# Values estimated by a neural network for known or invented materials (not first-principles results)

Sr3La(BO3)3 (space group R-3), neutral missing La atom, La-rich by ML-r²SCAN → formation enthalpy 13.16 eV
GaAs1−xSbx (x = 0.9375)/In0.5Al0.5As0.375P0.625 heterojunction grown on In0.625Al0.375As(001) by ML-HSE06 + SOC (remark: this method failed a lab check) → valence band offset (GaAs0.0625Sb0.9375 relative to In0.5Al0.5As0.375P0.625) 1.14 eV
amorphous Ti74Mg19Sn7 oxide by ML-r2SCAN+rVV10 (remark: a learned potential made the glass) → Young's modulus 124 GPa
Ca4Bi2Os3O9 (space group C2) by ML-r²SCAN → formation energy from the elements -1.96 eV atom⁻¹